ML estimates (not calculations)

ML-r2SCAN meta-GGA predicts that an amorphous SiO<sub>2</sub>/HfO<sub>2</sub> stack with an oxide layer whose cations are 50% lanthanum and 50% phosphorus (remark: a learned potential made the glass; this method failed a lab check; the HfO2 is largely crystalline) has a ΔV<sub>th</sub> of -0.490 V.
ML-HSE06+D3 predicts that a neutral vacant sulfur site (Va<sub>S</sub>) in Bi<sub>2</sub>Tl<sub>4</sub>S<sub>9</sub> [P2<sub>1</sub>/m, No. 11] (sulfur chemical potential at its upper limit) has an E<sub>f</sub> of 0.60 eV.